Properties predicted by machine learning for possibly hypothetical materials:

Formula & Functional & Density (d) [g/cm³] \\
\hline
melt-quenched amorphous Si$_{0.69}$Y$_{0.18}$Ti$_{0.13}$O$_{1.39}$N$_{0.35}$ & an ML model of a learned potential & 3.12 \\
melt-quenched amorphous Si$_{0.63}$Al$_{0.25}$Ti$_{0.12}$O$_{1.68}$N$_{0.13}$ & an ML model of a learned potential & 2.47 \\
melt-quenched amorphous SiO$_2$–Al$_2$O$_3$–MgO (74.4 mol% SiO$_2$, 16.3 mol% Al$_2$O$_3$, 9.3 mol% MgO) & an ML model of a learned potential & 2.37 \\
melt-quenched amorphous GeO$_2$-Ta$_2$O$_5$ (molar ratio 87.6:12.4) & an ML model of a learned potential & 4.07 \\
amorphous Si53Y33Hf14 oxynitride with 15% N & an ML model of a learned potential & 4.13 \\
melt-quenched amorphous Si$_{0.68}$Ta$_{0.2}$Ti$_{0.12}$O$_{1.53}$N$_{0.38}$ & an ML model of a learned potential & 3.59 \\
melt-quenched amorphous MgO–Al$_2$O$_3$–SiO$_2$ (50.3 mol% MgO, 22.7 mol% Al$_2$O$_3$, 27 mol% SiO$_2$) & an ML model of a learned potential & 2.75 \\
melt-quenched amorphous Si$_{0.61}$Sc$_{0.27}$Sr$_{0.12}$O$_{0.95}$N$_{0.53}$ & an ML model of a learned potential & 3.21 \\